Machine-learning estimates for possibly hypothetical materials (not simulated directly)

When ordered Cs0.5Rb0.5Ca2IO6 in P-1, #2 is calculated with ML-r2SCAN meta-GGA (remark: without LO-TO splitting), the highest Γ-point phonon frequency is 751 cm^-1.
We ran ML-r2SCAN meta-GGA on RaTi6O13 in P-1, #2 (remark: without LO-TO splitting) and found that its highest Γ-point phonon frequency is 844 cm^-1.
When CaHf2N3 in Immm is calculated with ML-r2SCAN meta-GGA (remark: without LO-TO splitting), the highest Γ-point phonon frequency is 669 cm^-1.
When strontium sulphate in P2_1/c, #14 is calculated with ML-r2SCAN meta-GGA (remark: without LO-TO splitting), the highest Γ-point phonon frequency is 1201 cm^-1.
We ran ML-r2SCAN meta-GGA on GaCuMnSe3 in P21/m (remark: without LO-TO splitting) and found that its highest Γ-point phonon frequency is 247 cm^-1.
When Y3Sn7Pd5 in Im-3m, #229 is calculated with ML-r2SCAN meta-GGA (remark: without LO-TO splitting), the highest Γ-point phonon frequency is 195 cm^-1.
We ran ML-r2SCAN meta-GGA on CrAsTe in P2_1/c, #14 (remark: without LO-TO splitting) and found that its highest Γ-point phonon frequency is 268 cm^-1.
We ran ML-r2SCAN+U on NiInO3 in Ibca (remark: without LO-TO splitting) and found that its highest Γ-point phonon frequency is 661 cm^-1.
We ran ML-r2SCAN+rVV10 on TaTl2InGaFeTe6 in P-1, #2 (remark: without LO-TO splitting) and found that its highest Γ-point phonon frequency is 255 cm^-1.
We ran ML-r2SCAN meta-GGA on PrSF in P4/nmm, #129 (remark: without LO-TO splitting) and found that its highest Γ-point phonon frequency is 343 cm^-1.
We ran ML-r2SCAN meta-GGA on NaLi3MgN2 in P-42m, #111 (remark: without LO-TO splitting) and found that its highest Γ-point phonon frequency is 653 cm^-1.
We ran ML-r2SCAN meta-GGA on Zr2Pd2GaTc in I-42d, #122 (remark: without LO-TO splitting) and found that its highest Γ-point phonon frequency is 241 cm^-1.
We ran ML-r2SCAN+rVV10 on K2SnGeSe3 in R3, #146 (remark: without LO-TO splitting) and found that its highest Γ-point phonon frequency is 252 cm^-1.
When Cs2NaCoF6 in Pbcm, #57 is calculated with ML-r2SCAN+U (remark: without LO-TO splitting), the highest Γ-point phonon frequency is 530 cm^-1.
We ran ML-r2SCAN+rVV10 on bismuth disulfide in C2/m, #12 (remark: without LO-TO splitting) and found that its highest Γ-point phonon frequency is 471 cm^-1.
We ran ML-r2SCAN+U on FeV3O8 in P2_1, #4 (remark: without LO-TO splitting) and found that its highest Γ-point phonon frequency is 888 cm^-1.
We ran ML-r2SCANh on GaAl2As3 in Cc (remark: without LO-TO splitting) and found that its highest Γ-point phonon frequency is 373 cm^-1.
When ordered Ba0.25Sr0.75SnGe3O9 in C2/c, #15 is calculated with ML-r2SCANh (remark: without LO-TO splitting), the highest Γ-point phonon frequency is 916 cm^-1.
We ran ML-r2SCAN meta-GGA on caesium permanganate in Pnma, #62 (remark: without LO-TO splitting) and found that its highest Γ-point phonon frequency is 1021 cm^-1.
When LaTiNbO6 in C2, #5 is calculated with ML-r2SCAN meta-GGA (remark: without LO-TO splitting), the highest Γ-point phonon frequency is 767 cm^-1.
When La2GeO2S3 in Pnma, #62 is calculated with ML-r2SCAN meta-GGA (remark: without LO-TO splitting), the highest Γ-point phonon frequency is 603 cm^-1.
When Na3Ta7O19 in P6_3/m, #176 is calculated with ML-r2SCANh (remark: without LO-TO splitting), the highest Γ-point phonon frequency is 987 cm^-1.
When PtTiRhAg in F-43m, #216 is calculated with ML-r2SCAN meta-GGA (remark: without LO-TO splitting), the highest Γ-point phonon frequency is 227 cm^-1.
We ran ML-r2SCAN meta-GGA on Ca(HF2)F in Cmce, #64 (remark: without LO-TO splitting) and found that its highest Γ-point phonon frequency is 2130 cm^-1.
We ran ML-r2SCAN+U on potassium tetrafluoromanganate(III) in P2_1/c, #14 (remark: without LO-TO splitting) and found that its highest Γ-point phonon frequency is 622 cm^-1.
When FeCrAlO6 in P-31c is calculated with ML-r2SCAN+U (remark: without LO-TO splitting), the highest Γ-point phonon frequency is 751 cm^-1.
When HfSi2Ag6Se9 in Pca2_1, #29 is calculated with ML-r2SCAN meta-GGA (remark: without LO-TO splitting), the highest Γ-point phonon frequency is 428 cm^-1.
When LaSnSbO6 in P312 is calculated with ML-r2SCAN meta-GGA (remark: without LO-TO splitting), the highest Γ-point phonon frequency is 670 cm^-1.
When Sr2ZrSnGe2O10 in Pna2_1, #33 is calculated with ML-HSE06 hybrid DFT (remark: without LO-TO splitting), the highest Γ-point phonon frequency is 873 cm^-1.
We ran ML-r2SCAN+U on BaSrBiNbO6 in P222 (remark: without LO-TO splitting) and found that its highest Γ-point phonon frequency is 784 cm^-1.
When Sr3Mn2ScO9 in P-3m1, #164 is calculated with ML-r2SCAN+U (remark: without LO-TO splitting), the highest Γ-point phonon frequency is 768 cm^-1.
We ran ML-r2SCAN meta-GGA on ScBiO3 in Pnma, #62 (remark: without LO-TO splitting) and found that its highest Γ-point phonon frequency is 623 cm^-1.